Crystal	Symmetry	System	Theory	Remark	Result
Al2 As3 Ga1	Cc	arsenic self-interstitial (As_i)	ML-r2SCAN+rVV10 with HSE06 band edges	further charges may be stable	transition level above valence band (+1/0) 0.7 eV
Zr2V5Si4O	Pca21	neutral V vacancy, V-rich	ML-r2SCAN	-	defect formation energy 2.1 eV
Ir1 N1 Nb1 Ti1	Pmmm	-	ML-r2SCAN	-	plasma frequency 5.4 eV
In3 Nd10 S27 Ti2	P-1	-	ML-r2SCAN	-	electronic permittivity by r2SCAN 8
C12H8Cl2N2	P21/c	-	ML-r2SCAN+rVV10	-	hole mass 6 m_e
Ag1 C1 Cu1 O3	P21/c	zinc replacing copper (ZnCu)	ML-HSE06	further charges may be stable	transition level above valence band (+1/0) 1.4 eV
V(110) on top of TiB(101)	-	-	ML-r2SCAN+rVV10	this method failed a lab check	work of separation 5.0 J/m²
(010)-oriented F8 In2 Ra7 Se6 surface	C2/m	from the bulk band edges	ML-r2SCAN	-	ionization potential 4.3 eV
Co1 Mg6 N5	P63/mcm	-	ML-r2SCAN	without LO-TO splitting	top optical phonon 763 cm⁻¹
MgIr2 in contact with β-Ga2O3(-201)	-	-	ML-r2SCAN with HSE06 band edges	this method failed a lab check	electron barrier 0.1 eV
BaSi(PO4)2	C2/m	Ge on O's site	ML-HSE06	further charges may be stable	transition level above valence band (0/-1) 4.5 eV
Co3 In4 Zr2	I-42m	-	ML-PBEsol	-	shear modulus 53 GPa
Br4 O1 Tl6	R-3c	-	ML-r2SCAN and r2SCAN+rVV10	-	electronic permittivity 6.1
Cs3La8CuNb4O24	P-1	-	ML-DD-r2SCANH with spin-orbit coupling	-	estimated band gap 3.5 eV
B2 Ga1	P6/mmm	-	ML-r2SCAN	-	mean linear thermal expansion at 300 K 15 ppm/K
Ru	P63/mmc	dilute Cu dopant	ML-r2SCAN	-	heat of solution from its element 0.9 eV
(100)-oriented Fe1 Ga2 Ir1 Ti9 V1 surface	P4/mmm	-	ML-r2SCAN	-	work function 4.0 eV
1L BiOBr supported on Ti2CCl2	-	-	ML-r2SCAN+rVV10	-	unrelaxed work of separation 0.2 J/m²
(100)-oriented Hg1 P1 S4 Tl1 surface	I-4	-	ML-r2SCAN	-	ionization potential 6.2 eV
Zn0.61Zr0.22Al0.17O1.3 glass	-	-	ML-r2SCAN+rVV10	a learned potential made the glass	Young's modulus 107 GPa
(110)-oriented C8 Hf1 Mo15 surface	P1	-	ML-RPBE	-	adsorption energy of H by RPBE -0.8 eV
LaInS3	P21/m	-	ML-r2SCAN	-	mean electron mass 0.7 electron masses
TiS in contact with c-BN(110)	-	-	ML-r2SCAN	-	interface energy 3.1 J/m²
Dy4 Hg1 S2	Cmcm	-	ML-r2SCAN	-	shear modulus 39 GPa